Surrogate-model predictions

| Compound | Functional | Remark | Work of separation [J/m2] |
|---|---|---|---|
| orthorhombic Ti₉Se₂ (010) grown on cubic ScSe (100) | surrogate r²SCAN+rVV10 | - | 1.17 |
| rhombohedral NaNO₃ (101̄1) grown on α-B₆O (011̄2) | surrogate r²SCAN+rVV10 | - | 1.35 |
| Ag (001)/Mo₂B (101) | surrogate r²SCAN+rVV10 | this method has passed no lab check, and failed one on pairs that react | 2.81 |
| I4/mmm ZrH2(112) on Pmmn Cu3Sn(100) | surrogate r²SCAN+rVV10 | - | 2.26 |
| Pt (001)/W-terminated WC (0001) | surrogate r²SCAN+rVV10 | this method has passed no lab check, and failed one on pairs that react | 6.02 |
| P63/mmc NiAs(10-10) on Pmmn Ag3Sn(100) | surrogate r²SCAN+rVV10 | - | 1.34 |
| cubic HoTl (100) grown on monoclinic LaTaO₄ (001) | surrogate r²SCAN+rVV10 | this method failed a lab check: work of separation | 1.81 |
| tetragonal SnO (001) grown on hexagonal InN (112̄0) | surrogate r²SCAN+rVV10 | - | 0.66 |
| tetragonal Nb₃B₂ (111) grown on fcc Pt (100) | surrogate r²SCAN+rVV10 | - | 5.69 |
| Zn(0001) on La2SiO5(100) (X1 oxyorthosilicate structure) | surrogate r²SCAN+rVV10 | this method failed a lab check: a work of adhesion's change between two substrates | 0.77 |
| cubic Cu₃NbS₄ (110) grown on cubic ErAuSn (110) | surrogate r²SCAN+rVV10 | - | 1.44 |
| Fm-3m ErAs(100) on Fm-3m KH(110) | surrogate r²SCAN+rVV10 | this method failed a lab check: work of separation | 0.58 |